Estimates for ideal, clean interfaces

compound & functional & remark & result \\
\hline
cubic NbO(110)/orthorhombic PrScO3(001) & estimated r²SCAN+rVV10 & this method failed a lab check: work of separation & work of interfacial separation 2.2 J/m^2 \\
I4/mcm Ta2B(101) on Pnma K2SO4(001) & estimated r²SCAN+rVV10 & this method failed a lab check: work of separation & work of interfacial separation 0.7 J/m^2 \\
hexagonal Hf5Ge3(10-11)/hexagonal Hf5Si3(10-11) & estimated r²SCAN+rVV10 & - & work of interfacial separation 4 J/m^2 \\
cubic TlBr(110)/hexagonal CaIn2P2(10-10) & estimated r²SCAN+rVV10 & - & work of interfacial separation 0.4 J/m^2 \\
cubic Ti3AlN(100)/rhombohedral RbLuSe2(0001) & estimated r²SCAN+rVV10 & this method failed a lab check: work of separation & work of interfacial separation 0.3 J/m^2 \\
tetragonal BaZrN2(001)/orthorhombic InBr(010) & estimated r²SCAN+rVV10 & - & work of interfacial separation 0.5 J/m^2 \\
cubic ZrMo2(100)/cubic TiC(100) & estimated r²SCAN+rVV10 & - & work of interfacial separation 3.3 J/m^2 \\
HfSiO4(100) (zircon structure)/Be(0001) interface & estimated r²SCAN+rVV10 & this method failed a lab check: a work of adhesion's change between two substrates & work of separation (WoS) 0.7 J/m^2 \\
tetragonal BaNb7O9(001)/cubic MgRh2O4(100) & estimated r²SCAN+rVV10 & this method failed a lab check: work of separation & work of interfacial separation 2.7 J/m^2 \\
cubic PdGa(110)/cubic Ag(110) & estimated r²SCAN+rVV10 & - & work of interfacial separation 2.3 J/m^2 \\
cubic Al(111)/tetragonal GeO2(110) & estimated r²SCAN+rVV10 & this method failed a lab check: work of separation & work of interfacial separation 1.3 J/m^2 \\
cubic PdSb2(100)/orthorhombic InBr(010) & estimated r²SCAN+rVV10 & this method failed a lab check: work of separation & work of interfacial separation 0.4 J/m^2 \\
Pm-3n Cr3Si(110) on P63/mmc Pt2B(0001) & estimated r²SCAN+rVV10 & - & work of interfacial separation 4.5 J/m^2 \\
cubic Nb(110)/cubic ScPt(110) & estimated r²SCAN+rVV10 & - & work of interfacial separation 3.6 J/m^2 \\
orthorhombic Nb5B6(010)/monoclinic ZrO2(110) & estimated r²SCAN+rVV10 & this method failed a lab check: work of separation & work of interfacial separation 2.2 J/m^2 \\
hexagonal Ta4AlC3(0001)/tetragonal MoB(001) & estimated r²SCAN+rVV10 & - & work of interfacial separation 5.5 J/m^2 \\
Im-3m Cr(111) on Pm-3m LaPb3(100) & estimated r²SCAN+rVV10 & - & work of interfacial separation 2.1 J/m^2 \\
AgMg(110) on NaTaO3(001) (orthorhombic perovskite structure) & estimated r²SCAN+rVV10 & this method failed a lab check: a work of adhesion's change between two substrates & work of separation (WoS) 1 J/m^2 \\
tetragonal Mo3B2(201)/orthorhombic BaAg2(112) & estimated r²SCAN+rVV10 & - & work of interfacial separation 2.2 J/m^2 \\
tetragonal WSi2(001)/hexagonal Lu(10-10) & estimated r²SCAN+rVV10 & - & work of interfacial separation 3.6 J/m^2 \\
orthorhombic Cu3Ge(100)/orthorhombic GeS(100) & estimated r²SCAN+rVV10 & this method failed a lab check: work of separation & work of interfacial separation 0.8 J/m^2 \\
tetragonal BaSrTi2O6(100) [perovskite (110)]/tetragonal Cu2WS4(001) & estimated r²SCAN+rVV10 & - & work of interfacial separation 0.3 J/m^2 \\
tetragonal Cr5B3(112)/trigonal SnS2(0001) & estimated r²SCAN+rVV10 & this method failed a lab check: work of separation & work of interfacial separation 3.6 J/m^2 \\
tetragonal Zr3Si(110)/cubic Co2MnSi(110) & estimated r²SCAN+rVV10 & - & work of interfacial separation 3.8 J/m^2 \\